# Machine-learning estimates for possibly hypothetical materials

trigonal InSiP4 [P-3m1]
functional: ML-r²SCAN
remark: without LO-TO splitting
highest phonon wavenumber at q = 0 (without LO–TO splitting): 537 cm⁻¹

tetragonal MgAgCaF6 [P42nm]
functional: ML-r²SCAN+rVV10
remark: without LO-TO splitting
highest phonon wavenumber at q = 0 (without LO–TO splitting): 519 cm⁻¹

tetragonal BeCd3S4 [I-42m]
functional: ML-r²SCAN
remark: without LO-TO splitting
highest phonon wavenumber at q = 0 (without LO–TO splitting): 479 cm⁻¹

orthorhombic Pa2Ba3Ge4N4O10 [Cmc21]
functional: ML-r²SCAN
remark: without LO-TO splitting
highest phonon wavenumber at q = 0 (without LO–TO splitting): 908 cm⁻¹

Cs2PbGe [I-42d]
functional: ML-r²SCAN
remark: without LO-TO splitting
highest phonon wavenumber at q = 0 (without LO–TO splitting): 204 cm⁻¹

RbAgCdTe2 [I-4m2]
functional: ML-r²SCAN+rVV10
remark: without LO-TO splitting
highest phonon wavenumber at q = 0 (without LO–TO splitting): 148 cm⁻¹

monoclinic HfSrGeO5 [C2/c]
functional: ML-PBE0
remark: without LO-TO splitting
highest phonon wavenumber at q = 0 (without LO–TO splitting): 872 cm⁻¹

cubic CuGd [Pm-3m]
functional: ML-r²SCAN
remark: without LO-TO splitting
highest phonon wavenumber at q = 0 (without LO–TO splitting): 132 cm⁻¹

SrNdAlGeO6 [P42/m]
functional: ML-r²SCAN+U
remark: without LO-TO splitting
highest phonon wavenumber at q = 0 (without LO–TO splitting): 787 cm⁻¹

hexagonal SnCu2Al2As8 [P63mc]
functional: ML-r²SCAN
remark: without LO-TO splitting
highest phonon wavenumber at q = 0 (without LO–TO splitting): 350 cm⁻¹

monoclinic CuNiF6·4H2O [P21/c]
functional: ML-r²SCAN+rVV10
remark: without LO-TO splitting
highest phonon wavenumber at q = 0 (without LO–TO splitting): 3731 cm⁻¹

Na2NiAlF7 [P21/m]
functional: ML-r²SCAN+U
remark: without LO-TO splitting
highest phonon wavenumber at q = 0 (without LO–TO splitting): 666 cm⁻¹

Na2Bi(CO3)(PO4) [P21/m]
functional: ML-r²SCAN+U
remark: without LO-TO splitting
highest phonon wavenumber at q = 0 (without LO–TO splitting): 1529 cm⁻¹

orthorhombic Na2Al2Si3O10·2H2O [Fdd2]
functional: ML-r²SCAN
remark: without LO-TO splitting
highest phonon wavenumber at q = 0 (without LO–TO splitting): 3722 cm⁻¹

monoclinic Mo5ZnMgO14 [C2/m]
functional: ML-PBEsol+U
remark: without LO-TO splitting
highest phonon wavenumber at q = 0 (without LO–TO splitting): 854 cm⁻¹

CuMg2GaS4 [I-42m]
functional: ML-r²SCAN+rVV10
remark: without LO-TO splitting
highest phonon wavenumber at q = 0 (without LO–TO splitting): 371 cm⁻¹

rhombohedral MgTi4As6O24 [R-3]
functional: ML-r²SCAN
remark: without LO-TO splitting
highest phonon wavenumber at q = 0 (without LO–TO splitting): 1025 cm⁻¹

orthorhombic LiNaK2O2 [Ibam]
functional: ML-r²SCAN
remark: without LO-TO splitting
highest phonon wavenumber at q = 0 (without LO–TO splitting): 496 cm⁻¹

orthorhombic Cu2La2O5 [Cmcm]
functional: ML-r²SCAN+U
remark: without LO-TO splitting
highest phonon wavenumber at q = 0 (without LO–TO splitting): 620 cm⁻¹

trigonal ZrMgF6 [P312]
functional: ML-r²SCAN
remark: without LO-TO splitting
highest phonon wavenumber at q = 0 (without LO–TO splitting): 616 cm⁻¹

Mg2Al4Te17Mo3W3S3 [P-1]
functional: ML-r²SCAN+rVV10
remark: without LO-TO splitting
highest phonon wavenumber at q = 0 (without LO–TO splitting): 478 cm⁻¹

tetragonal SnBa2O2Se2 [I4/mmm]
functional: ML-r²SCAN
remark: without LO-TO splitting
highest phonon wavenumber at q = 0 (without LO–TO splitting): 381 cm⁻¹

Cr2(AsO4)I [P21/c]
functional: ML-r²SCAN+U
remark: without LO-TO splitting
highest phonon wavenumber at q = 0 (without LO–TO splitting): 872 cm⁻¹

CdFeGaO4 [P4122]
functional: ML-r²SCAN
remark: without LO-TO splitting
highest phonon wavenumber at q = 0 (without LO–TO splitting): 675 cm⁻¹

Sr2GeSnSi2O10 [P-1]
functional: ML-HSE06
remark: without LO-TO splitting
highest phonon wavenumber at q = 0 (without LO–TO splitting): 1009 cm⁻¹

Ba2SrO3 [Immm]
functional: ML-r²SCAN
remark: without LO-TO splitting
highest phonon wavenumber at q = 0 (without LO–TO splitting): 325 cm⁻¹

monoclinic Ag3RbSe2 [C2/m]
functional: ML-r²SCAN
remark: without LO-TO splitting
highest phonon wavenumber at q = 0 (without LO–TO splitting): 174 cm⁻¹

Cu3WO6 [Ia-3]
functional: ML-r²SCAN+U
remark: without LO-TO splitting
highest phonon wavenumber at q = 0 (without LO–TO splitting): 822 cm⁻¹

CuAuF5 [P-1]
functional: ML-r²SCAN+U
remark: without LO-TO splitting
highest phonon wavenumber at q = 0 (without LO–TO splitting): 599 cm⁻¹

Mn2Ag6Sb3As3Se16 [R-3m]
functional: ML-r²SCAN+rVV10
remark: without LO-TO splitting
highest phonon wavenumber at q = 0 (without LO–TO splitting): 224 cm⁻¹

orthorhombic In2Mg2EuGeS8 [Cccm]
functional: ML-r²SCAN
remark: without LO-TO splitting
highest phonon wavenumber at q = 0 (without LO–TO splitting): 396 cm⁻¹

cubic Ba6GeO8 [Fm-3m]
functional: ML-r²SCAN
remark: without LO-TO splitting
highest phonon wavenumber at q = 0 (without LO–TO splitting): 510 cm⁻¹